# A fitted model's guesses

We ran ML-hybrid DFT (HSE06) on ZnTi2Se5 in Cmc2_1 and found that its predicted band gap Eg is 0.4 eV.
We ran ML-r²SCAN+U on La2MnCdO6 in R-3 and found that its G is 52 GPa.
When a neutral Ca vacancy in CaSnS3 in Pnma (Ca-rich) is calculated with ML-DFT (r2SCAN), the formation enthalpy is 6.6 eV.
When Ir(111) (Fm-3m) on SnSe2(0001) (P-3m1) is calculated with ML-r²SCAN+rVV10 (remark: this method failed a lab check), the work of separation is 1.9 J/m^2.
We ran ML-r²SCAN+rVV10 on AuZn(111) (Pm-3m) on CaNb2O4(011) (Pbcm) (remark: this method failed a lab check) and found that its work of separation is 1.7 J/m^2.
When LaScO3 in Iba2 is calculated with ML-hybrid DFT (HSE06), the ε_inf is 4.2.
When Ba3Ru2P4 in I4/mmm is calculated with ML-DFT (r2SCAN), the G is 29 GPa.
We ran ML-r²SCAN+rVV10 on Ba2Ca2SbPO in I4mm and found that its G is 32 GPa.
When 1L ZrS3 on a Nb2CS2 electrode is calculated with ML-r²SCAN+rVV10 with HSE06 band edges (remark: this method failed a lab check), the n-SBH is 1.0 eV.
When Ba3Pt (131) in Cmcm is calculated with ML-r²SCAN+rVV10, the WF is 2.4 eV.
When a crystalline NbWC2 gate on a-HfO2 is calculated with ML-DFT (r2SCAN) (remark: a learned potential made the glass; this method failed a lab check), the effective work function is 4.2 eV.
When a dilute Te dopant in fcc Rh is calculated with ML-DFT (r2SCAN), the ΔH_sol (elemental solute reference) is 0.4 eV.
We ran ML-r²SCAN with HSE06 band edges on a missing selenium atom in Mn2CdSnSe4 in I-4 (in the growth that favours it most) (remark: further charges may be stable) and found that its defect formation energy with EF halfway between the VBM and CBM is 2.0 eV.
We ran ML-DFT (r2SCAN) on NaNb9C6S6 in P-31m and found that its formation enthalpy is -1.0 eV/atom.
When LuAuSb2 (001) in P4/nmm is calculated with ML-DFT (r2SCAN), the WF is 4.8 eV.
We ran an ML model of a learned potential on amorphous Si34Sb13S43Se10 and found that its density is 2.5 g cm⁻³.